Crystal, Space group, Method, λ × ρ0 [×10⁻¹⁶ Ω m²]
Ge13Sn18P, P42/mmc, ML-r²SCAN, 40.6
Mg3Pt12Cu, P4/mmm, ML-r²SCAN, 8.2
CaSc2SnO, P4/mmm, ML-r²SCAN, 15.5
Mg5Au6V, Cmmm, ML-r²SCAN, 16.9
SrGe(PTe4)2, P-3m1, ML-r²SCAN, 44.7
Ni2IrZn8, C2/m, ML-r²SCAN, 12.6
Mn3GaIn4, Pmmm, ML-r²SCAN, 19.4
Cu2Rh3Ga, Cm, ML-r²SCAN, 10.7
YNb9Si3Ni3, P6_3/mmc, ML-r²SCAN, 19.8
Y2Nb3PtSb4, P-4m2, ML-r²SCAN, 28.9
Hf3In2Ga, P2_1, ML-r²SCAN, 18.7
La7Mg42Al7Ir19, Immm, ML-r²SCAN, 30.1
Sr2Mg6Ni3, P-62m, ML-r²SCAN, 16.9
NiAlSn2, P-3m1, ML-r²SCAN, 13.5
MnNbS4, P2/m, ML-r²SCAN+rVV10, 31.0
CoNiZn4, C2/m, ML-r²SCAN, 15.7
Y12Al42Cu8Ni7Au2, I4mm, ML-r²SCAN, 21.5
ZrCoAg11, C2/m, ML-r²SCAN, 21.9
La2Co3CuP4, P-4m2, ML-r²SCAN, 20.2
CrMgSn2, I-42m, ML-r²SCAN, 22.8
Ca2PtGa6, P-3m1, ML-r²SCAN, 14.9
ZrTaRu, Cmcm, ML-r²SCAN, 14.7
Ag5Si3, C2/m, ML-r²SCAN, 15.7
MgCuGa5, P4/mmm, ML-r²SCAN, 8.5